Rough figures, taken from calculations and perturbed at random

When a complex of N incorporated on the O sublattice and Ti incorporated on the Hf sublattice ($\mathrm{N_{O}}$–$\mathrm{Ti_{Hf}}$) in orthorhombic HfO$_{2}$ (Pca2$_{1}$) is calculated with approximate HSE06 hybrid DFT (remark: some electrons of N_O–Ti_Hf(-6) may be the host's own; N_O–Ti_Hf(-6) may not be converged), the binding energy of the complex for n-type limit, E$_{F}$ = E$_{c}$ (positive means attraction) is -0.18 eV.
We ran approximate HSE06 hybrid DFT on a complex of substitutional C and the Cr interstitial ($\mathrm{C_{Si}}$–$\mathrm{Cr_{i}}$) in diamond cubic Si and found that its binding energy of the complex for n-type limit, E$_{F}$ = E$_{c}$ (positive means attraction) is 0.55 eV.